Predictions of a model fitted to DFT (not calculations):

formula  theory  remark  density ρ [g/cm3]
amorphous Al62Mo26Y9La3 oxynitride with 48% N  ML-r2SCAN+rVV10  a learned potential made the glass  4.39
amorphous 68.4SiO$_2$-22.4La$_2$O$_3$-9.2P$_2$O$_5$ (mol%)  ML-r2SCAN+rVV10  a learned potential made the glass  3.90
amorphous 60SiO$_2$-40WO$_3$ (mol%)  ML-r2SCAN+rVV10  a learned potential made the glass  3.75
amorphous 39.8Al$_2$O$_3$-29.7Y$_2$O$_3$-30.5ZrO$_2$ (mol%)  ML-r2SCAN+rVV10  a learned potential made the glass  4.41
a-Si$_{0.75}$Ba$_{0.25}$O$_{0.538}$N$_{0.808}$  ML-r2SCAN+rVV10  a learned potential made the glass  3.69
a-Al$_{48}$Sb$_4$Te$_{36}$Se$_{12}$  ML-r2SCAN+rVV10  a learned potential made the glass  4.36
amorphous Sb14Ge18Te55Se13  ML-r2SCAN+rVV10  a learned potential made the glass  5.42
amorphous 58ZrO$_2$-42WO$_3$ (mol%)  ML-r2SCAN+rVV10  a learned potential made the glass  5.72
amorphous 69Bi$_2$O$_3$-31B$_2$O$_3$ (mol%)  ML-r2SCAN+rVV10  a learned potential made the glass  7.42
a-As$_{43}$Sb$_{32}$Te$_{18}$S$_7$  ML-r2SCAN+rVV10  a learned potential made the glass  5.45
amorphous Ta64Ni13P14Ti9  ML-r²SCAN  a learned potential made the glass  13.57
amorphous Sn32Zn29Mg30In9 oxide  ML-r2SCAN+rVV10  a learned potential made the glass  5.57
amorphous 31.7Ta$_2$O$_5$-62.1TiO$_2$-6.2Bi$_2$O$_3$ (mol%)  ML-r2SCAN+rVV10  a learned potential made the glass  6.39
amorphous Si80Zr11Sr9 oxide  ML-r2SCAN+rVV10  a learned potential made the glass  2.75
a-Ge$_{21}$Si$_{23}$Te$_{56}$  ML-r2SCAN+rVV10  a learned potential made the glass  4.72
amorphous 90.5Ga$_2$O$_3$-9.5SiO$_2$ (mol%)  ML-r2SCAN+rVV10  a learned potential made the glass  5.06